Machine-learning estimates:

ReTa on top of a-ZrO₂, interfacial oxygen 2 nm⁻² | ML-DFT-r2SCAN (remark: a learned potential made the glass) | W_sep (unrelaxed) 3.69 J/m^2
ordered Mg₀.₅Zn₀.₅S (Cm, No. 8), substitutional Al impurity at the Zn site, under the most favorable growth conditions for the defect | ML-r2SCAN+rVV10 with HSE06 band edges (remark: further charges may be stable) | formation energy (E_F = E_g/2) -0.50 eV
a-P₀.₉Zn₀.₁O₁.₄₅ on top of GaN | ML-r2SCAN with hybrid band edges (remark: a learned potential made the glass; this method failed a lab check) | ΔE_c (insulator relative to the semiconductor) 4.51 eV
KBaInWO₆ (F-43m, No. 216), (111) surface, from the bulk band edges | ML-DFT-r2SCAN | E_vac − E_VBM 4.82 eV
non-crystalline silicon gallium oxynitride (Si₀.₆₄Ga₀.₃₆O₀.₈₅₄N₀.₆₄₄) | ML-r2SCAN with HSE06's shift (remark: a learned potential made the glass; this method failed a lab check) | predicted band gap energy by the Tauc method 4.27 eV
La₄Mg₃Ni₂ (P2/m, No. 10) | ML-DFT-r2SCAN | plasma frequency 2.50 eV
Ca₆YAl₅P₁₀ (P-4m2, No. 115) | ML-DFT-r2SCAN | average linear thermal expansion coefficient at 300 K 11.1 ppm/K
Pb₈Ti₁₅GeO₄₈ (Cm, No. 8) | ML-DFT-HSE06 | predicted band-gap energy 2.59 eV
amorphous 60Al2O3–40GeO2 (mol%) | ML-r2SCAN+rVV10 (remark: a learned potential made the glass) | Young's modulus E 141 GPa
Ag₂SnSe₂S (Cmc2₁, No. 36), substitutional N impurity at the Se site, under the most favorable growth conditions for the defect | ML-r2SCAN+rVV10 with HSE06 band edges (remark: further charges may be stable) | formation energy (E_F = E_g/2) 3.66 eV
NbPt₇ (C2/m, No. 12), (100) surface | ML-DFT-r2SCAN | γ_surf 1.97 J/m^2
ordered NaGa₀.₅Al₀.₅O₂ (P-3m1, No. 164), neutral O vacancy, in the oxygen-rich limit | ML-DFT-HSE06 | formation enthalpy 5.94 eV
Rb₄KCuSb₂ (R-3m, No. 166) | ML-r2SCAN+rVV10 | predicted band-gap energy 1.23 eV
Zr₂N (P-3m1, No. 164) | ML-DFT-HSE06 | predicted band-gap energy 0.00 eV
Zn₃InGaO₆ (R3m, No. 160), substitutional Li impurity at the Zn site | ML-DFT-HSE06 (remark: further charges may be stable) | (0/-) defect level above the top of the valence band 0.47 eV
Ba₂Sr₃As₄ (P2₁/c, No. 14), substitutional B impurity at the As site | ML-DFT-HSE06 (remark: further charges may be stable) | (0/-) defect level above the top of the valence band 0.98 eV
non-crystalline Si₀.₄₉Hf₀.₃₉Ti₀.₁₂Ox | ML-DFT-r2SCAN (remark: a learned potential made the glass) | static dielectric constant 9.3
Ca2PrSbO6 (Fm-3m), (210) surface | ML-DFT-r2SCAN (remark: 4f levels left out) | E_vac − E_VBM 4.89 eV
Rb₆K₂SiW₆O₂₄·12H₂O (R-3m, No. 166) | ML-r2SCAN+U+rVV10 | formation energy per atom -1.74 eV atom⁻¹
Bi₂Mg₈O₁₁ (P2₁, No. 4) | ML-r2SCAN+U and HSE06 | low-frequency dielectric constant 14.5
ZrRhZn₄ (P-3m1, No. 164) | ML-DFT-r2SCAN | formation energy per atom -0.41 eV atom⁻¹
ordered CdTe₀.₅Se₀.₅ (I-42d, No. 122), Te-on-Cd antisite defect | ML-DFT-HSE06 (remark: further charges may be stable) | (0/-) defect level above the top of the valence band 1.45 eV
Sr₆SnO₈ (Fm-3m, No. 225) | ML-DFT-HSE06 | electronic dielectric constant 3.19
Tb₂TeSe₂ (Immm, No. 71) | ML-DFT-HSE06 (remark: 4f levels left out) | predicted band-gap energy 2.08 eV
pyrochlore gadolinium digermanate | ML-HSE06, on the structure from r2SCAN | electronic dielectric constant 4.02
ordered Sc₀.₇₅Ga₀.₂₅N (Cm, No. 8), Ga vacancy | ML-r2SCAN with HSE06 band edges (remark: further charges may be stable) | (+/0) defect level above the top of the valence band 1.19 eV
La₂Sb/GaN(000-1) | ML-DFT-r2SCAN | specific interfacial energy 0.35 J/m^2
non-crystalline silicon yttrium aluminum oxynitride (Si₀.₄₉Y₀.₃₄Al₀.₁₇O₁.₆₁₇N₀.₀₈₅) | ML-DFT-r2SCAN (remark: a learned potential made the glass) | predicted bandgap energy with band tails included 4.19 eV
Sc₂Tc₂O₇ (Fd-3m, No. 227), T = 300 K | ML-DFT-r2SCAN | lattice contribution to thermal conductivity in the isotopically pure limit 2.73 W/mK
Zr₅Mn₄SnH₄ (Cm, No. 8) | ML-DFT-r2SCAN | predicted band-gap energy 0.00 eV
non-crystalline Te₀.₆₈Si₀.₁₈S₀.₁₄ | ML-r2SCAN+rVV10 (remark: a learned potential made the glass) | formation energy relative to the pure elements -0.09 eV atom⁻¹
AgScHfSe4 (P4122), (110) surface | ML-DFT-r2SCAN | E_vac − E_VBM 5.70 eV